# Surrogate-model predictions for materials that may not exist

According to an ML model of the study of adsorption in HSE06+D4 (starting from r²SCAN's structures), La3CaSe4 (2 -1 4) (space group P1, triclinic) has a HSE06-D4 Ead of F of -2.54 eV. According to ML-PBEsol, Ru6V5Si (2 0 1) (space group Cmmm, orthorhombic) has an electron work function of 4.50 eV. At the ML-r²SCAN with HSE06 band edges level, the O_i defect in Ga6Sr5O14 (space group P21/c, monoclinic) (in the growth environment that most promotes this defect) (remark: further charges may be stable) shows a defect formation enthalpy with the Fermi energy at midgap of 1.78 eV. According to ML-r²SCAN+U, Cs2NiCO7P (space group I4mm, tetragonal) has an estimated E_gap of 1.16 eV. At the ML-r2SCAN level, TaHf9Sc8B36 (space group R-3m, rhombohedral) shows a bulk elastic modulus of 234 GPa. At the ML-r2SCAN level, YCa2Sb6 (space group C2, monoclinic) shows an intraband plasma frequency of 2.97 eV. According to ML-r²SCAN+rVV10, amorphous Ni95Al5 oxynitride with 28% N (remark: a learned potential made the glass) has a dens. of 5.71 g cm⁻³. According to ML-r2SCAN, the V_Sr (q = 0) defect in ZnSr2O3 (space group Pnma, orthorhombic) (Sr-rich regime) has a defect formation enthalpy ΔHf of 8.00 eV. According to an ML model of a learned potential, amorphous S63Ta37 oxide has a dens. of 4.31 g cm⁻³. At the ML-r²SCAN+U level, V3Mn2F10 (space group C2/m, monoclinic) (T/K = 300) shows an isotopically pure lattice thermal conductivity of 4.8 W m-1 K-1. According to ML-r²SCAN+rVV10, a zirconium silicon telluride contact to monolayer zirconium trisulfide has an unrelaxed work of separation W_sep of 0.28 J/m2. At the ML-r²SCAN+D3 level, amorphous Ge24Sb17As6Te53 (remark: a learned potential made the glass) shows a ΔE_form of 0.05 eV/atom. According to ML-r²SCAN+rVV10, U2BiS6 (10-10) (space group P-3, trigonal) has a VBM depth below vacuum of 5.39 eV. At the ML-r2SCAN level, Al3ScLa2 (space group R-3m, rhombohedral) shows a modulus of elasticity in shear of 42.1 GPa. According to an ML model of the study of adsorption in HSE06+D4 (starting from r²SCAN's structures), the (10-10) surface of TiSb (titanium monoantimonide) (space group P63/mmc, hexagonal) has a HSE06-D4 Ead of H of -0.92 eV. According to ML-PBEsol, the (001) surface of LuGaAl2 (space group P4/mmm) has an electron work function of 3.92 eV. At the ML-r²SCAN+rVV10 level, SnZn2Tl6Ho2Cl12 (space group P-1, triclinic) shows a modulus of elasticity in shear of 7.3 GPa. According to ML-r²SCAN+rVV10, barium(110) on a titanium dioxide (100) (rutile type) substrate (remark: this method failed a lab check) has a work of separation of 1.59 J/m2. At the ML-r²SCAN with HSE06 band edges level, Zr on Sc's site in ScBO3 (space group R-3c) (in the growth that favours it most) (remark: further charges may be stable) shows a defect formation enthalpy with the Fermi energy at midgap of -0.72 eV. According to ML-r²SCAN+U, MnU7Sb2O20 (space group C2/m, monoclinic) has an E_f of -3.18 eV/atom. At the ML-r2SCAN level, Te-doped Ni at 500 K shows a GB segregation free energy of -0.94 eV. According to ML-PBEsol, PtLa2As2 (0001) (space group P63/mmc, hexagonal) has an electron work function of 2.99 eV. At the ML-r2SCAN level, Sc5Yb2Ge2 (space group Cmce) shows an E_f of -0.47 eV/atom. At the ML-HSE06 level, the Sb_Se defect in ordered CdSe0.25S0.75 (space group R3m, rhombohedral) (remark: further charges may be stable) shows a charge-state transition level (1+/0) referenced to the VBM of 0.48 eV. According to ML-r²SCAN+D4, Cd2BaLi6O6 (space group R-3, rhombohedral) has a modulus of elasticity in shear of 48.7 GPa. At the ML-DD-RSH-CAM level, the Ni_Cu defect in CuDy3GeSe7 (space group P63, hexagonal) (remark: further charges may be stable; 4f levels left out) shows a charge-state transition level (1+/0) referenced to the VBM of 1.74 eV. At the ML model of a dielectric-dependent hybrid + spin-orbit coupling level, CaHfO3/Ba0.5Pb0.5ZrO3 on SrSnO3(001) (remark: this method failed a lab check) shows a CBM of Ba0.5Pb0.5ZrO3 relative to CaHfO3 of -1.58 eV. At the ML-r²SCAN+rVV10 level, InCs5S4 (1 1 1) (space group Pbca, orthorhombic) shows a VBM depth below vacuum of 2.88 eV. At the ML-r²SCAN+rVV10 with HSE06 band edges level, monoclinic neodymium phosphate (010) deposited on rhombohedral RbLaO2(0001) (remark: 4f levels left out) shows a VBM of NdPO4 relative to RbLaO2 of -5.57 eV. According to ML-r²SCAN with HSE06's shift, glassy 74.2SiO2-12.4Al2O3-13.5TiO2 (mol%) (remark: a learned potential made the glass; this method failed a lab check) has an estimated Tauc band gap of 4.61 eV. According to ML-r²SCAN with HSE06's shift, amorphous P44Y34Hf22 oxide (remark: a learned potential made the glass; this method failed a lab check) has an estimated Tauc band gap of 6.35 eV. According to ML-r2SCAN, Sr9Y8Ge2Mo3O33 (space group C2/c) has a hole effective mass of 13.3 m0.